amorphous SiO2/HfO2 with a dipole layer of Ti oxide (3.6×10¹⁴ cations/cm²); ML-DFT-r2SCAN (remark: a learned potential made the glass; this method failed a lab check; the HfO2 is largely crystalline); ΔVt -0.090 V
Ta (Im-3m), P in dilute solid solution; ML-DFT-r2SCAN; E_sol relative to the pure solute element -0.73 eV